crystal & functional & remark & W_sep [J/m²] \\
\hline
Pbca HfO2(010) on Pm-3m NbRh3(100) & ML-r2SCAN+rVV10 & this method failed a lab check & 3.5 \\
Sr4As2O(001) on top of SnSb2Te4(0001) & ML-r2SCAN+rVV10 & this method failed a lab check & 0.5 \\
tetragonal YSi2(001) on top of LaCuOSe(102) & ML-r2SCAN+rVV10 & this method failed a lab check & 1.1 \\
FeAl6(001) on top of CaO(100) & ML-r2SCAN+rVV10 & this method failed a lab check & 1.2 \\